Values estimated by a neural network.

1. Rb3Li9La4Te9Se3 (space group R-3), temperature: 300: ML-r2SCAN+rVV10 direction-averaged phonon thermal conductivity of the isotopically pure crystal at room temperature from the Boltzmann transport equation with r2SCAN 1.50 W/(m K)